Neural-network predictions for possibly hypothetical materials (not simulated directly):

an ML model of the study of a defect (r2SCAN, against HSE06's band edges) run on In3AlO6 in R-3, interstitial H atom (remark: further charges may be stable) finished: E_form (mid-gap Fermi level, growth conditions favoring the defect) = 0.1 eV
an ML model of the study of adsorption in HSE06 (starting from r2SCAN's structures) run on cobalt metal in Cmce, (100) slab finished: HSE06 adsorption energy of O = 0.0 eV
ML-r2SCAN+rVV10 run on MgCr2HgS5 in P1 finished: E_f = -1.0 eV/atom
ML-r2SCAN+rVV10 with HSE06 band edges run on ML SnS supported on HfN(100) (remark: this method failed a lab check) finished: Ec − EF at the interface = 0.5 eV